tetragonal ordered Ba₀.₄Sr₀.₁Ca₀.₅ (P4/mmm, no. 123) | ML-r2SCAN | daylight through a 10 nm film 58.6 %
tetragonal Au3 Nb6 Se14 Y12 Zn3 (P-4m2, no. 115) | ML-r2SCAN | daylight through a 10 nm film 42.7 %
orthorhombic Hf1 Po1 Pt10 Rh2 Sn4 (Pmmm, no. 47) | ML-r2SCAN | daylight through a 10 nm film 17.4 %
tetragonal Cu7 Mg1 P2 Sb2 (I4/mmm, no. 139) | ML-r2SCAN | daylight through a 10 nm film 27.1 %
orthorhombic Ni1 V4 Zn3 (Pmmm, no. 47) | ML-r2SCAN | daylight through a 10 nm film 18.0 %
trigonal Mg1 Ni28 Sc1 Y6 (P-31m, no. 162) | ML-r2SCAN | daylight through a 10 nm film 22.3 %
PbRu2Si2 (I4/mmm) | ML-r2SCAN | daylight through a 10 nm film 28.5 %
tetragonal Ag3 Ba1 Si1 (I4mm, no. 107) | ML-r2SCAN | daylight through a 10 nm film 25.4 %
tetragonal Al1 As3 Au4 Ba2 (P-4m2, no. 115) | ML-r2SCAN | daylight through a 10 nm film 29.1 %
tetragonal Pd1 Sb2 Zr1 (P4/nmm, no. 129) | ML-r2SCAN+rVV10 | daylight through a 10 nm film 20.6 %
tetragonal Co2 Rh1 Zr5 (I4/mcm, no. 140) | ML-r2SCAN | daylight through a 10 nm film 19.0 %
rhombohedral Al3 Hf2 Ni1 (R-3m, no. 166) | ML-r2SCAN | daylight through a 10 nm film 24.8 %
tetragonal Fe2 Mo4 Ta1 W2 (P4mm, no. 99) | ML-r2SCAN | daylight through a 10 nm film 14.9 %
triclinic Nb10 Se11 Y4 (P1, no. 1) | ML-r2SCAN | daylight through a 10 nm film 32.9 %
YLaPdAu (F-43m) | ML-r2SCAN | daylight through a 10 nm film 38.6 %
monoclinic La2 Pt1 Rh2 (C2/m, no. 12) | ML-r2SCAN | daylight through a 10 nm film 21.2 %